Machine-learning estimates, not calculations

{"compound": "4H-SiC", "space_group": "P6₃mc", "system": "S_C-S_C pair", "method": "ML-HSE06", "remark": "shallow levels aren't counted", "(1+/0) defect level above the top of the valence band [eV]": 2.82}
{"compound": "tetragonal ZrO₂", "system": "selenium–vacancy pair moving on the oxygen sublattice, +2 charge state", "method": "estimated HSE06", "migration barrier [eV]": 1.84}